Machine-learning estimates, not calculations

Compound; Method; Work of separation [J/m²]
CoB(110)/Ta2Si(101) interface; ML-predicted r2SCAN+rVV10; 5.21